Estimates for ideal, clean interfaces

Formula  Theory  Remark  Work of separation [J/m²]
Immm CsO(011) on P63/mmc BN(0001)  ML-r2SCAN+rVV10  -  0.2
VN(100)/NdOCl(001) stack  ML-r2SCAN+rVV10  this method failed a lab check: work of separation  0.5
P4/mmm TiAlN2(110) [rock salt (100)] on P63/mmc MnAs(10-10)  ML-r2SCAN+rVV10  -  0.9
MoC(10-10)/Cu<sub>2</sub>CdSnTe<sub>4</sub>(001) stack  ML-r2SCAN+rVV10  this method failed a lab check: work of separation  1.3
V(100)/KLuS<sub>2</sub>(10-14) stack  ML-r2SCAN+rVV10  this method failed a lab check: work of separation  1
Cu(110)/InTe(111) stack  ML-r2SCAN+rVV10  -  1.6
BaF<sub>2</sub>(110)/CaCN<sub>2</sub>(01-12) stack  ML-r2SCAN+rVV10  -  0.6
Au(111)/Ge<sub>2</sub>Sb<sub>2</sub>Te<sub>5</sub>(0001) stack  ML-r2SCAN+rVV10  this method failed a lab check: work of separation  0.7
Gd<sub>2</sub>BiO<sub>2</sub>(001)/LaGa<sub>2</sub>(0001) stack  ML-r2SCAN+rVV10  -  2.5
Pnnm NiSb2(110) on P6/mmm AlB2(10-11)  ML-r2SCAN+rVV10  -  2
HoRh(111)/PdCoO<sub>2</sub>(0001) stack  ML-r2SCAN+rVV10  -  4.6
Cmc21 SrBi2Ta2O9(100) on Pm-3m PbTiO3(100)  ML-r2SCAN+rVV10  -  1.6